# Surrogate-model predictions for materials that may not exist

Calculations on Li on Hg's site in Ag4HgGe2S7 (Cc) with ML-hybrid DFT (HSE06) (remark: further charges may be stable) yield an E(−/0) - E$_{VBM}$ of 0.1 eV. Calculations on the point defect $\mathrm{As_{Bi}}$ in monoclinic Al$_{2}$As$_{5}$BaBiHg$_{2}$ (Cc, #9) with ML-hybrid DFT (HSE06) (remark: further charges may be stable) yield an E(−/0) - E$_{VBM}$ of 0.7 eV. With ML-hybrid DFT (HSE06), we obtain for the point defect $\mathrm{Vac_{Se}}$ in trigonal ordered MoSe$_{1.5}$S$_{0.5}$ (P3m1, #156) (remark: further charges may be stable) an E(−/0) - E$_{VBM}$ of 0.9 eV. With ML-hybrid DFT (HSE06), we obtain for the point defect $\mathrm{Vac_{H}}$ in tetragonal BH$_{4}$K (P4$_{2}$/nmc, #137) (remark: further charges may be stable) an E(−/0) - E$_{VBM}$ of 6.2 eV. With ML-DD-RSH-CAM, we obtain for the point defect $\mathrm{Mg_{Ga}}$ in tetragonal BaFGaO$_{4}$Sr$_{2}$ (I4/mcm, #140) (remark: further charges may be stable) an E(−/0) - E$_{VBM}$ of 2.3 eV. Calculations on the point defect $\mathrm{N_{Se}}$ in triclinic Nb$_{2}$Se$_{9}$ (P-1, #2) with ML-hybrid DFT (HSE06) (remark: further charges may be stable) yield an E(−/0) - E$_{VBM}$ of 1.0 eV. Calculations on the point defect $\mathrm{Cr_{Li}}$ in orthorhombic Li$_{4}$MgN$_{2}$ (Immm, #71) with ML-DFT (r2SCAN) (remark: further charges may be stable) yield an E(−/0) - E$_{VBM}$ of 2.6 eV. Calculations on N on O's site in Sr3(BO3)P (P63/mmc) with ML-DD-RSH-CAM (remark: further charges may be stable) yield an E(−/0) - E$_{VBM}$ of 1.3 eV. With ML-r2SCAN with HSE06 band edges, we obtain for the point defect $\mathrm{Vac_{Lu}}$ in monoclinic LuMoO$_{4}$ (C2, #5) (remark: further charges may be stable) an E(−/0) - E$_{VBM}$ of 0.9 eV. Calculations on interstitial P in Al16Sb7AsP8 (I4/m) with ML-hybrid DFT (HSE06) (remark: further charges may be stable) yield an E(−/0) - E$_{VBM}$ of 0.9 eV. Calculations on the point defect $\mathrm{Vac_{Ba}}$ in tetragonal Ba$_{2}$O$_{4}$Pb (I4/mmm, #139) with ML-hybrid DFT (HSE06) (remark: further charges may be stable) yield an E(−/0) - E$_{VBM}$ of 0.8 eV. Calculations on the point defect $\mathrm{Y_{i}}$ in hexagonal Cl$_{3}$Y (P6$_{3}$/m, #176) with ML-r2SCAN+rVV10 with HSE06 band edges (remark: further charges may be stable) yield an E(−/0) - E$_{VBM}$ of 5.9 eV. With ML-r2SCAN with HSE06 band edges, we obtain for the point defect $\mathrm{I_{Se}}$ in monoclinic Al$_{2}$Se$_{3}$ (Cc, #9) (remark: further charges may be stable) an E(−/0) - E$_{VBM}$ of 2.4 eV. Calculations on the point defect $\mathrm{Vac_{Te}}$ in rhombohedral BiSSbTe$_{2}$ (R3m, #160) with ML-r2SCAN with HSE06 band edges (remark: further charges may be stable) yield an E(−/0) - E$_{VBM}$ of 0.5 eV. With ML-r2SCAN with HSE06 band edges, we obtain for the point defect $\mathrm{Vac_{Se}}$ in hexagonal HLaSe (P-6m2, #187) (remark: further charges may be stable) an E(−/0) - E$_{VBM}$ of 2.8 eV. With ML-hybrid DFT (HSE06), we obtain for the point defect $\mathrm{Ti_{O}}$ in rhombohedral B$_{2}$CaO$_{6}$Si (R-3, #148) (remark: further charges may be stable) an E(−/0) - E$_{VBM}$ of 5.5 eV. Calculations on the point defect $\mathrm{S_{F}}$ in tetragonal AgBaFS (P4/nmm, #129) with ML-r2SCAN with HSE06 band edges (remark: further charges may be stable) yield an E(−/0) - E$_{VBM}$ of 0.4 eV. Calculations on Sr on Cu's site in BaCu2Se2 (Pnma) with ML-r2SCAN with HSE06 band edges (remark: further charges may be stable) yield an E(−/0) - E$_{VBM}$ of 1.8 eV. Calculations on the point defect $\mathrm{Hf_{i}}$ in tetragonal HfO$_{3}$Sr (P4mm, #99) with ML-hybrid DFT (HSE06) (remark: further charges may be stable) yield an E(−/0) - E$_{VBM}$ of 4.9 eV. With ML-hybrid DFT (HSE06), we obtain for F on O's site in Rb2Pt(IO3)6 (P3) (remark: further charges may be stable) an E(−/0) - E$_{VBM}$ of 2.7 eV. Calculations on Br on S's site in Sn2TiS6 (C2/m) with ML-r2SCAN+rVV10 with HSE06 band edges (remark: further charges may be stable) yield an E(−/0) - E$_{VBM}$ of 1.4 eV. Calculations on the point defect $\mathrm{F_{O}}$ in monoclinic KO$_{3}$P (P2$_{1}$/c, #14) with ML-r2SCAN with HSE06 band edges (remark: further charges may be stable) yield an E(−/0) - E$_{VBM}$ of 4.4 eV. With ML-hybrid DFT (HSE06), we obtain for B on Y's site in YVNi2Sn2 (Pmn21) (remark: further charges may be stable) an E(−/0) - E$_{VBM}$ of 0.4 eV. Calculations on a N_O center in orthorhombic BaBiNbO₆Sr (P222) with ML-hybrid DFT (HSE06) (remark: further charges may be stable) yield an E(−/0) - E$_{VBM}$ of 0.6 eV. With ML-hybrid DFT (HSE06), we obtain for the point defect $\mathrm{K_{Y}}$ in orthorhombic AgBaTe$_{3}$Y (Cmcm, #63) (remark: further charges may be stable) an E(−/0) - E$_{VBM}$ of 0.0 eV. With ML-hybrid DFT (HSE06), we obtain for the point defect $\mathrm{Nb_{Hf}}$ in orthorhombic Hf$_{2}$N$_{2}$O (Immm, #71) (remark: further charges may be stable) an E(−/0) - E$_{VBM}$ of 2.9 eV. Calculations on Si on P's site in BaAu2PS4 (C2221) with ML-DD-RSH-CAM (remark: further charges may be stable) yield an E(−/0) - E$_{VBM}$ of 0.2 eV. Calculations on the point defect $\mathrm{Al_{i}}$ in hexagonal AlCuO$_{2}$ (P6$_{3}$/mmc, #194) with ML-r2SCAN with HSE06 band edges (remark: further charges may be stable) yield an E(−/0) - E$_{VBM}$ of 3.1 eV. Calculations on the point defect $\mathrm{Mg_{Sc}}$ in rhombohedral ILi$_{2}$O$_{6}$Sc (R3, #146) with ML-hybrid DFT (HSE06) (remark: further charges may be stable) yield an E(−/0) - E$_{VBM}$ of 0.8 eV. Calculations on interstitial As in Al2Ga2HgAs8 (R-3m) with ML-r2SCAN with HSE06 band edges (remark: further charges may be stable) yield an E(−/0) - E$_{VBM}$ of 0.4 eV. With ML-DD-RSH-CAM, we obtain for Mg on Ge's site in Mg5Ge3O11 (P-1) (remark: further charges may be stable) an E(−/0) - E$_{VBM}$ of 3.2 eV. With ML-r2SCAN+rVV10 with HSE06 band edges, we obtain for the point defect $\mathrm{Vac_{As}}$ in tetragonal As$_{2}$CdTe (I-42d, #122) (remark: further charges may be stable) an E(−/0) - E$_{VBM}$ of 0.3 eV.